Calculated results with some random noise added

Formula & Symmetry & System & Method & Remark & Result \\
\hline
α-quartz SiO2 & - & S_O substitutional defect immediately neighbouring substitutional Ga on the Si site & approximate HSE06 & - & pair binding energy for a Fermi level at the conduction band's bottom 0.94 eV \\
zinc-blende GaAs & - & Ga on As's site next to Ga on As's site & approximate HSE06 & - & binding energy of the +1 complex 0.67 eV \\
corundum (Al2O3) & - & nearest-neighbor pair of a hydrogen interstitial and hafnium substituting for aluminum & approximate HSE06 & - & charge-conserving binding energy for Hf_Al(+1) + H_i(+1) → Hf_Al–H_i(+2) -0.25 eV \\
diamond & - & P at a site normally held by C immediately neighbouring interstitial C & approximate HSE06 & P_C–C_i(+1) is lower with its parts further apart & binding energy (positive if they attract) (P_C(+1) + C_i(0) → P_C–C_i(+1)) 1.02 eV \\
β-Si3N4 & - & Ti on the Si sublattice as a nearest neighbour of one Al atom in place of a host Si atom & approximate HSE06 & - & complex binding energy for total charge 0 -0.05 eV \\
bixbyite In2O3 & - & interstitial H next to interstitial O & approximate HSE06 & - & complex binding energy, H_i(+1) + O_i(-2) → H_i–O_i(-1) 0.96 eV \\
α-quartz GeO2 & P3121 & complex of Al substituting for Ge and a V_O vacancy & approximate HSE06 & a lower state of Al_Ge–v_O(+2) may be missing & pair binding energy at total charge +2 0.53 eV \\
wurtzite GaN & - & nearest-neighbour pair of As on the N sublattice and Ga at an interstitial site & approximate HSE06 & - & binding energy (positive if they attract) (Fermi level at the conduction band's bottom) 0.72 eV \\
HfZrO4 & Pc & Si atom occupying a Hf site beside a Si atom occupying a Hf site, an ordered alloy & approximate HSE06 & the host may rearrange around Si_Hf–Si_Hf(+2) & binding energy (Fermi level at the host's own trapped hole's level) 0.88 eV \\
InGaZnO4 & P2/m & fluorine atom occupying an oxygen site next to hafnium at an indium site, an ordered alloy & approximate HSE06 & - & reaction energy gain for F_O(+1) + Hf_In(+1) → F_O–Hf_In(+2) -0.18 eV \\
monoclinic ZrO2 & - & Ga occupying one Zr site paired with Y occupying one Zr site at nearest-neighbour distance & approximate HSE06 & the host may rearrange around Ga_Zr–Y_Zr(0); the host may rearrange around Ga_Zr(+1) & fixed-charge binding energy for Ga_Zr(+1) + Y_Zr(-1) → Ga_Zr–Y_Zr(0) 2 eV \\
3C-SiC & F-43m & B_C-B_C complex & approximate HSE06 & - & stabilization energy of the pair in B_C(-1) + B_C(-1) → B_C–B_C(-2) -0.53 eV \\
litharge-type SnO & - & nearest-neighbor pair of a H atom at an interstitial site and a Ga atom occupying a Sn site & approximate HSE06 & - & binding energy with the Fermi level at mid-gap 2.02 eV \\
monoclinic HfO2 & - & La_Hf-N_O complex & approximate HSE06 & the host may rearrange around La_Hf–N_O(+3) & binding energy (positive if they attract) (La_Hf(-1) + N_O(+4) → La_Hf–N_O(+3)) 1.41 eV \\
cubic Y2O3 & Ia-3 & N on O's site next to Si on Y's site & approximate HSE06 & - & binding energy (positive if they attract) (between neutral defects) 3.74 eV \\
diamond cubic Si & - & interstitial Co with Zn on the Si sublattice as its nearest neighbour & approximate HSE06 & - & Fermi-level-dependent binding energy at the valence band's top 0.61 eV \\